Rough figures, taken from calculations and perturbed at random

zinc-blende ZnS [F-43m], V_Zn-H_i pair; approximate HSE06 (remark: the host may rearrange around v_Zn–H_i(+1)); binding energy (positive if they attract) (v_Zn(0) + H_i(+1) → v_Zn–H_i(+1)) 1.8 eV
monoclinic HfO2, nearest-neighbor pair of Mg in place of one Hf atom and La replacing a Hf atom; approximate HSE06 (remark: the host may rearrange around La_Hf–Mg_Hf(+2); the host may rearrange around La_Hf(+2); the host may rearrange around Mg_Hf(+2)); binding energy (positive if they attract) (Fermi level at the host's own trapped hole's level) 0.08 eV